Properties predicted by machine learning for materials that may not exist

P63/mmc Ti2AlC(0001) on P21/c HfO2(10-1)
functional: ML-r2SCAN+rVV10
remark: this method failed a lab check
work of separation: 2.4 J/m²

cubic Al(110) on a tetragonal In₂S₃(001) substrate
functional: ML-r2SCAN+rVV10
remark: this method failed a lab check
work of separation: 1.0 J/m²

PrScSiO₅ (C2/c, no. 15), (11-1) surface
functional: ML-PBEsol
surface energy: 1.2 J/m2

single-layer WSe₂ with an a-Al₀.₈Hf₀.₂O₁.₆ overlayer
functional: ML-r2SCAN with hybrid band edges
remark: a learned potential made the glass; this method failed a lab check
electron barrier: 1.5 eV

amorphous Hf62La35Al3 oxide
functional: ML-r2SCAN+rVV10
remark: a learned potential made the glass
Young's modulus: 115 GPa

amorphous Hf92Sr8 oxynitride with 10% N
functional: ML-r2SCAN+rVV10
remark: a learned potential made the glass
formation energy: -3.5 eV/atom

crystalline MoTa on amorphous Al2O3
functional: ML-r²SCAN
remark: a learned potential made the glass; this method failed a lab check
effective work function: 4.2 eV

BaLaMg₂ (Pm, no. 6), (101) surface
functional: ML-r²SCAN
surface energy: 0.6 J/m2

LuHf₂Pt₃Sn₂Bi (C222₁, no. 20), (301) surface
functional: ML-r²SCAN
surface energy: 1.6 J/m2

Mn3ZnV12O32 (Cm)
functional: ML-HSE06
formation energy: -2.4 eV/atom

Ca₃MgO₄ (R-3m, no. 166), neutral oxygen-site vacancy (V_O), at the O-rich extreme
functional: ML-r²SCAN
formation energy: 7.1 eV

amorphous La96Co4 oxynitride with 50% N
functional: ML-r2SCAN with HSE06's shift
remark: a learned potential made the glass; this method failed a lab check
predicted Tauc gap: 2.6 eV

In₂Cr₃O₁₂ (Pbcn, no. 60), (001) surface
functional: ML-RPBE
adsorption energy of C by RPBE: 4.3 eV

cubic ZnTe(111)B/tetragonal Ba₂ZrO₄(001), coincidence cell 2
functional: ML-r2SCAN+rVV10 with HSE06 band edges
valence offset (film less substrate): 1.7 eV

Cu₂HgIn₂S₅ (Cm, no. 8), arsenic dopant on a sulfur site (As_S), in the growth regime where the defect forms most readily
functional: ML-r2SCAN with HSE06 band edges
remark: further charges may be stable
formation energy with Fermi level in mid gap: 0.9 eV

amorphous As–Te–S (21 at.% As, 28 at.% Te and 51 at.% S)
functional: ML-r²SCAN
remark: a learned potential made the glass
static dielectric constant: 15

As₈S₉ (R-3m, no. 166), paired As-on-S and S-on-As antisites, charge: 0
functional: ML-r2SCAN+rVV10
energy to exchange two nearby atoms: 1.1 eV

LaSm7Ir12Ru4 (P63/mmc)
functional: ML-r²SCAN
shear modulus: 67 GPa

monolayer MoTe2 on ZrSiTe
functional: ML-r2SCAN+rVV10 with HSE06 band edges
remark: this method failed a lab check
electron barrier: 1.2 eV

BaMnP₂O₇ (P2₁, no. 4)
functional: ML-r2SCAN+U
predicted band gap: 4.5 eV

NaRaBr₃ (C2/m, no. 12), (110) surface
functional: ML-r²SCAN
ionization potential: 6.7 eV

GaZn on amorphous Al2O3
functional: ML-r²SCAN
remark: a learned potential made the glass
unrelaxed work of separation: 0.7 J/m²

AgY3S4 (R-3)
functional: ML-r²SCAN
shear modulus: 30 GPa

La₃BiO₆ (R-3, no. 148), (21-34) surface, from the bulk band edges
functional: ML-HSE06
ionization potential: 4.1 eV